Predictions of a model fitted to DFT for known or invented materials (not calculations)

When Cs3Rb4KF8 in P21 is calculated with ML-r2SCAN meta-GGA, the bulk modulus B_0 is 26.0 GPa.

When a Ta3Si electrode on ZrO2 is calculated with ML-r2SCAN meta-GGA (remark: a learned potential made the glass; this method failed a lab check), the effective gate work function φ_m,eff is 3.98 eV.

When SrCeBiTe in P4/mmm is calculated with ML-r2SCAN+rVV10, the bulk modulus B_0 is 42.6 GPa.

We ran ML-r2SCAN with HSE06's shift on melt-quenched amorphous InSiTe (atomic ratio In:Si:Te = 8:67:25) (remark: a learned potential made the glass; this method failed a lab check) and found that its estimated E_g (Tauc) is 0.83 eV.

We ran ML-r2SCAN+rVV10 with HSE06 band edges on the KNbO3 (010)/SiGe (110) interface and found that its VBM of KNbO3 relative to SiGe is -3.51 eV.

We ran ML-r2SCAN meta-GGA on amorphous La42Te17S23Se18 (remark: a learned potential made the glass) and found that its static dielectric constant is 23.1.

When the BaRhGe2 (170) surface in Cmcm is calculated with ML-DFT-LDA, the surface energy per unit area is 0.91 J/m2.

When the interface of BiAl0.75Sc0.25O3 with AgSbO3 (substrate: YGaO3(001)) is calculated with an ML model of a dielectric-dependent hybrid+SOC (remark: this method failed a lab check), the CBM of AgSbO3 relative to BiAl0.75Sc0.25O3 is -2.09 eV.

We ran ML-r2SCAN with HSE06 band edges on N_O in Ba3Y2O6 in I4/mmm (remark: further charges may be stable) and found that its (0/−) defect level above the top of the valence band is 1.85 eV.

We ran ML-r2SCAN meta-GGA on melt-quenched amorphous ZrTeSe (atomic ratio Zr:Te:Se = 12:7:81) (remark: a learned potential made the glass) and found that its static dielectric constant is 12.7.

We ran ML-r2SCAN meta-GGA on crystalline Mo3Ta on amorphous ZrO2 with 4.5 O/nm² between them (remark: a learned potential made the glass; this method failed a lab check) and found that its effective gate work function φ_m,eff is 4.07 eV.

We ran ML-r2SCAN meta-GGA on melt-quenched amorphous Si–Zr–Ca–Zn–O (21.8 at.% Si, 8.1 at.% Zr, 3.5 at.% Ca, 1.8 at.% Zn and 64.9 at.% O) (remark: a learned potential made the glass) and found that its static dielectric constant is 7.8.